Predictions of a model fitted to DFT for materials that may not exist (not simulated directly)

Crystal, Space group, Case, Theory, Tunnelling contribution as a percentage of thermal conductivity
GdNb7O19, P-6c2, at 300 K, ML-r²SCAN, 53.0